Approximate values from a learned model for real and hypothetical materials:

compound; space group; theory; formation energy [eV per atom]
NbCoNiGa; P3; ML-r²SCAN; -0.3